Machine-learning estimates, not calculations

surrogate r²SCAN+rVV10 run on Er(0001) [P6₃/mmc]/ScRh₃(111) [Pm3̄m] stack finished: work of separation = 3.9 J/m²
surrogate r²SCAN+rVV10 run on R-3 MgPSe3(0001) on P63mc AlN(0001)A finished: work of separation = 0.4 J/m²
surrogate r²SCAN+rVV10 run on Ta₂B(001) [I4/mcm]/SrBi₂O₄(100) [C2/m] stack (remark: this method failed a lab check: work of separation) finished: work of separation = 1.2 J/m²
surrogate r²SCAN+rVV10 run on LuN(100) [Fm3̄m]/Zn₃Mo₂O₉(001) [P2₁/m] stack finished: work of separation = 1.5 J/m²
surrogate r²SCAN+rVV10 run on Pd₃Sn(111) [Pm3̄m]/Sr₂Ta₂O₇(010) [Cmcm] stack (remark: this method failed a lab check: work of separation) finished: work of separation = 0.6 J/m²
surrogate r²SCAN+rVV10 run on Au(100) [Fm3̄m]/CsAgO(110) [I4/m] stack (remark: this method failed a lab check: work of separation) finished: work of separation = 0.7 J/m²
surrogate r²SCAN+rVV10 run on AlB₂(0001) [P6/mmm]/W(100) [Pm3̄n] stack finished: work of separation = 5.3 J/m²
surrogate r²SCAN+rVV10 run on MgB₂(101̄0) [P6/mmm]/ZrSiO₄(110) [I4₁/amd] stack (remark: this method failed a lab check: work of separation) finished: work of separation = 1.8 J/m²